- bilayer of RbHg5Cl11: ML-r2SCAN+rVV10 (remark: this method failed a lab check) work of separation 0.37 J/m²
- Ca6Pt2Ag [Immm]: ML-DFT-r2SCAN estimated band gap 0.0 eV
- Hg solute in hcp Co at 850 K: ML-DFT-r2SCAN free energy of segregation to grain boundaries -0.6 eV
- In3LiAs2S2(103) slab [P-4m2]: ML-r2SCAN+rVV10 surface energy 0.7 J/m²
- ZrH2(101) (I4/mmm)/RbAlF4(100) (P4/mbm) stack, lattice match 2: ML-r2SCAN+rVV10 with HSE06 band edges (remark: this method failed a lab check) electron barrier 2.5 eV
- melt-quenched amorphous Si–Sr–La–O–N (24.1 at.% Si, 16.5 at.% Sr, 1.7 at.% La, 38.7 at.% O and 19 at.% N): ML-DFT-r2SCAN (remark: a learned potential made the glass) estimated gap with tail states 3.1 eV
- Sc7Tm21Li2TeO42 [P21]: ML-GW (G0W0@r2SCAN) (remark: 4f levels left out) estimated band gap 4.9 eV
- IrMgKH6 [P312], strontium dopant on a potassium site, in the growth limit that most favours this defect: ML-r2SCAN+rVV10 with HSE06 band edges (remark: further charges may be stable) formation energy with Fermi level in mid gap -0.2 eV
- Fe(110)/rhombohedral MoB2-structured MoB2(10−14) interface: ML-r2SCAN+rVV10 (remark: this method failed a lab check) work of separation 4.2 J/m²
- interface of GaSb0.6875As0.3125 with AlSb0.75As0.25, coherently strained to (110)-oriented In0.4375Al0.5625As: ML-HSE06 + spin-orbit coupling (remark: this method failed a lab check) hole barrier from the first layer into the second 0.4 eV
- Ga3Pd2Sc2Ge [Cm]: ML-DFT-r2SCAN bulk modulus 118 GPa
- monolayer TiS3 on RuAl(110): ML-r2SCAN+rVV10 with HSE06 band edges (remark: this method failed a lab check) electron barrier 0.0 eV
- WTaCoO6(110) slab [P42nm]: ML-r2SCAN+U ionization energy 5.6 eV
- monolayer ZrS2 on Ir(110): ML-r2SCAN+rVV10 unrelaxed work of separation 2.4 J/m²
- crystalline NbVC2 on amorphous ZrO2 with 2 O/nm² between them: ML-DFT-r2SCAN (remark: a learned potential made the glass) unrelaxed work of separation 3.2 J/m²
- interface of Ga0.5625In0.4375P with Ga0.8125In0.1875P, coherently strained to (001)-oriented In0.4375Ga0.5625P: ML-HSE06 + spin-orbit coupling (remark: this method failed a lab check) electron barrier from the first layer into the second 0.0 eV